Values estimated by a neural network (not first-principles results).

Formula; Space group; Method; Estimated bandgap energy [eV]
ordered CaScAsSe₀.₅Te₀.₅; No. 139; ML-r2SCAN+rVV10; 0.00
TiSnBiIr2O10; P1; ML-r²SCAN; 0.00
Gd₇Nb₁₄V₂Si; No. 117; ML-r²SCAN; 0.00
Zr₂Sc₃Ru₃W₂N₅; No. 164; ML-r2SCAN+U; 0.00
CuCo₆P₄; No. 187; ML-r²SCAN; 0.00
Ac₃GeTe₂; No. 139; ML-r2SCAN+rVV10; 0.00
MgCo5Ag4As2Ru; R3m; ML-r²SCAN; 0.00
ZnGa₅Pd₇Pt₂₄; No. 11; ML-r²SCAN; 0.00
Nb₂SeNa₃; No. 12; ML-r2SCAN+rVV10; 0.00
Th₅Nb₂CoN₉; No. 70; ML-r²SCAN; 0.00
Hf₅ScPt₄; No. 123; ML-r²SCAN; 0.00
La₂Cu₂Si₄IrRh; No. 1; ML-vdW-DF3-opt2; 0.00
LaAl₂Si₂; No. 139; ML-r²SCAN; 0.00
Zr₃Co₄Zn; No. 166; ML-r²SCAN; 0.00
NiLaIn; No. 11; ML-r²SCAN; 0.00
Zr₄Mn₃BeAsP₃; No. 1; ML-r²SCAN; 0.00
Cs₂CeMn₃V₃F₂₂; No. 8; ML-r2SCAN+U; 0.88
Ba2Ga2Te5; R-3m; ML-r²SCAN; 0.00
VB16Ru15N8; Pmm2; ML-r²SCAN; 0.00
NiHfLiO6; P42nm; ML-r2SCAN+U; 0.57
CrMnYC; No. 10; ML-r²SCAN; 0.00
RaSi₇P₁₀; No. 1; ML-r²SCAN; 1.05
BiPdPuSe₃; No. 11; ML-r2SCAN+rVV10; 0.00
Ru₂MoGa; No. 225; ML-GGA-PBEsol; 0.00